Estimated by a model fitted to DFT

When As on interstitial sites carrying total charge +5 in tetragonal ZrO2 is calculated with surrogate r2SCAN, the long-range migration barrier is 2.7 eV.